# A fitted model's guesses for possibly hypothetical materials (not first-principles results)

Ba10Cu6Sb9Au5 in Pmmm; ML-r²SCAN+rVV10; net magnetization 0.000 μ_B/atom
CdLaNb₂O₈ in I4̄, #82; ML-r2SCAN; net magnetization 0.066 μ_B/atom
strontium selenate (SrSeO₄) in I4₁/a, #88; ML-r2SCAN; net magnetization 0.000 μ_B/atom
Au₂Ni₃ in Cmcm, #63; ML-r2SCAN; net magnetization 0.353 μ_B/atom